Estimates from a network trained on simulations for materials that may not exist:

[ML-r²SCAN] Ca4Mg12Ag5IrRh2 [Amm2]: permittivity at 633 nm (ε1) = -12.6